Rough figures, taken from calculations and perturbed at random

## 2H-MoS2 in P63/mmc, Se replacing a S atom beside Re at a Mo site
approximate HSE06 results
remark: the donor level of Re_Mo is probably too deep
energy gain upon Re_Mo(0) + Se_S(0) → Re_Mo–Se_S(0): 0.01 eV

## 3C-SiC, phosphorus substituting for silicon next to a V_C vacancy
approximate HSE06 results
binding energy of the 0 complex: 0.97 eV

## α-quartz SiO2, F_O-P_Si pair
approximate HSE06 results
remark: the host may rearrange around F_O(0)
charge-neutral pair binding energy: 4.67 eV

## wurtzite AlN, one Li atom in place of a host Al atom paired with Li substituting for Al at nearest-neighbour distance
approximate HSE06 results
remark: Li_Al–Li_Al(-4) may not be converged; Li_Al–Li_Al can rearrange into a lower defect
pair binding energy at total charge -4: -1.88 eV

## 2H-WS2 in P63/mmc, nitrogen substituting for sulfur paired with an extra, interstitial hydrogen atom
approximate HSE06 results
binding energy (positive if they attract) (Fermi level at the conduction band's bottom): 1.99 eV

## wurtzite GaN in P63mc, C on Ga's site next to Mn on Ga's site
approximate HSE06 results
binding energy of the complex formed via C_Ga(+1) + Mn_Ga(+2) → C_Ga–Mn_Ga(+3): 0.3 eV

## diamond-cubic Ge, substitutional Sb on the Ge sublattice next to an O interstitial
approximate HSE06 results
binding energy (positive if they attract) (Fermi level at the valence band's top): -0.07 eV

## θ-Al2O3, nearest-neighbour configuration of a vacant O site and the Si_Al substitutional defect
approximate HSE06 results
reaction energy gain for Si_Al(+1) + v_O(0) → Si_Al–v_O(+1): 0.3 eV

## MgO in Fm-3m, Ga_Mg-V_O pair
approximate HSE06 results
binding energy for E_F pinned at mid-gap: 0.61 eV

## zinc-blende GaP in F-43m, first-neighbour pair formed by one S atom in place of a host P atom and one H atom in an interstitial position
approximate HSE06 results
association energy for S_P(+1) + H_i(-1) → S_P–H_i(0): 1.01 eV

## HfZrO4 in Pc, Mg on Hf's site next to Mg on Hf's site, an ordered alloy
approximate HSE06 results
remark: the host may rearrange around Mg_Hf–Mg_Hf(0); the host may rearrange around Mg_Hf(0)
binding energy (positive if they attract) (between neutral defects): 1.98 eV

## Si-I, gold substituting for silicon paired with a lithium interstitial
approximate HSE06 results
binding energy (positive if they attract) (Au_Si(-1) + Li_i(+1) → Au_Si–Li_i(0)): 1.1 eV

## SiGe, ordered as zinc blende (the real alloy is random), P_Ge-O_i complex
approximate HSE06 results
binding energy for all-neutral constituents: 0.84 eV

## zinc-blende InP in F-43m, S at a site normally held by P paired with Be substituting for In at nearest-neighbour distance
approximate HSE06 results
binding energy (positive if they attract) (Be_In(-1) + S_P(+1) → Be_In–S_P(0)): 0.71 eV

## InGaZnO4 in P2/m, hydrogen atom at an interstitial site beside aluminum at a zinc site, an ordered alloy
approximate HSE06 results
pair binding energy for a Fermi level at mid-gap: -0.32 eV

## cubic AlAs, Te on As's site next to a vacancy of Al
approximate HSE06 results
remark: v_Al can rearrange into a lower defect
binding energy of the -2 complex: 1.67 eV